Approximate values from a learned model (not calculations)

Calculations on RbAs4O6I in P1 with ML-r2SCAN+rVV10 yield a hole mass of 1.43 m_e.
With ML-DFT (r2SCAN), we obtain for Y9Ta2TiN12 in P4/nmm a shear elastic modulus of 137 GPa.
With ML-DFT (r2SCAN), we obtain for SrRhGe2 in Cmcm a ħω_p of 4.57 eV.
Calculations on a (100) slab of HfV4Mo in F-43m with ML-DFT (r2SCAN) yield an electron work function of 3.72 eV.